Estimates for ideal, clean interfaces

Crystal	Theory	Work of separation W_sep [J/m^2]
Y2BiO2 (001) [I4/mmm]/Pt2Si (100) [I4/mmm]	ML-estimated r2SCAN+rVV10	3